Estimates, from a fitted model

For each compound: ML-estimated specific electrical resistance [μΩ·cm]; ML-estimated average volume per atom [Å³]; ML-estimated Debye temperature [K]; ML-estimated bulk modulus B [GPa]; ML-estimated thermal conductivity [W/mK]
CaCu2 | 9.1 18.38 270 64 83
Rb₂Tl₂Pt intermetallic (space group Cmcm, #63) | 76 34.5 120 22.8 8.4
samarium cobalt germanide SmCoGe₃ | 45.6 17.80 330 100 18.3
Ti3GeN | 72 13.47 500 176 15.8
Gd₀.₄₇Ho₀.₅₃RhIn₅ intermetallic | 20.7 22.6 230 78 37.0
NdAgAl3 (space group Cmcm) | 24.0 20.0 370 82 33.2
PrCoSbO | 156 18.83 300 92 7.2
gallium oxide Ga₈O₃ | 53 16.27 320 75 14.6
zirconium carbide ZrC₂ | 57 11.36 640 193 33.1
potassium zinc oxide K₅Zn₃O | 31.6 36.3 170 12.3 16.0
yttrium boride YB | 43.4 17.42 430 91 30.0
samarium osmium germanide Sm₂Os₁₄Ge | 103 15.85 290 289 10.0
BaYb | 55 49.8 110 12.7 11.5
erbium mercury oxide ErHg₄O | 80 20.3 140 67 10.3
CeB2Co2C | 50 11.09 500 184 10.4
YN₂B₂Si | 52 11.32 690 157 20.5
NaAl0.98Ga0.02Ge | 1116 21.8 280 38.4 2.93
AlZrRh intermetallic | 100 17.02 290 146 11.2
YbAg₂Sn intermetallic | 29.4 20.8 170 75 25.8
cobalt carbide Co₇C₃ (space group Pbca, #61) | 66 9.28 480 234 8.1
niobium vanadium telluride Nb₄.₄₈₃₈V₀.₂₈₆₂Te₄ (space group I4/m, #87) | 236 22.0 250 80 2.88
Lu₂In₀.₆Mg₀.₄ intermetallic | 75 26.5 190 59 11.4
CePtIn3.8Zn0.2 | 42.4 23.1 210 79 18.7
NdGe₃Cu | 41.5 18.99 300 88 19.5